Please note that all values here are machine-learned estimates of the indicated method's results, not actual calculations or measurements. Some random noise has been added.

The ML-r2SCAN+rVV10 value of the interfacial work of separation (both surfaces relaxed, impurity retained by the one that binds it more strongly) for the CuPd(110)/RuO₂(100) (rutile type) junction incorporating 6.2e14 N atoms per square centimetre (remark: this method has passed no lab check, and failed one on pairs that react) is about 1.7 J m⁻².
Estimated work of separation for Sb(0001)/Re-terminated ReB₂(0001) (rhenium diboride type) with B at 0.86 monolayer coverage between film and substrate (remark: not checked against measurements) (ML-DFT-r2SCAN): 1.88 J m⁻².
We consider the C-Fe pair (C_i–Fe_i) in bixbyite indium oxide, for which the ML-DFT-HSE06 binding energy (neutral defects, positive if bound) is 2.47 eV.
ML-DFT-HSE06 puts the binding energy (positive if they attract) (between neutral defects) for the zinc-yttrium pair (Zn_i–Y_Si) in elemental silicon (Si) at 2.83 eV.
Turning to an overlayer of Sb(0001) on LaOBr(001) (matlockite type) with Mn at a coverage of 0.44 ML at the buried interface (remark: not checked against measurements), the ML-DFT-r2SCAN work of separation amounts to 0.1 J m⁻².
For a single Mg atom replacing Si at the buried interface of YGa₂-covered SiGe(001) (remark: an idealized interface), the bulk-to-interface segregation energy at the ML-DFT-r2SCAN level of theory is -2.0 eV.
Entry for Pd in an interstitial position paired with a Ba substitutional on Ga (Pd_i–Ba_Ga) in cubic gallium monoarsenide: ML-DFT-HSE06 binding energy (energy cost of separating the pair) for neutral pair from neutral constituents = 1.87 eV.
ML-DFT-r2SCAN interfacial segregation energy for the Cr_i defect at the interface of Pt on Ge(001) (remark: an idealized interface): -2.0 eV.
Going by ML-DFT-HSE06, the binding energy (positive if they attract) (between neutral defects) for the F–Ba complex (F_Ge–Ba_Ge) in zinc-blende SiGe (an ordered alloy) should be 3.3 eV.
